Values estimated by a neural network for known or invented materials (not calculations):

Compound & Functional & Remark & n-type Schottky barrier [eV] \\
\hline
Pb(110)–ML Bi2Se3 interface & ML-r²SCAN+rVV10 with HSE06 band edges & this method failed a lab check & -0.84 \\
monolayer MoSi2N4 on TaS2 & ML-r²SCAN+rVV10 with HSE06 band edges & this method failed a lab check & 1.99 \\
HfSiS–ML arsenene interface & ML-r²SCAN+rVV10 with HSE06 band edges & this method failed a lab check & 1.19 \\
Co(10-10)–ML Bi2Se3 interface & ML-r²SCAN+rVV10 with HSE06 band edges & this method failed a lab check & -0.58 \\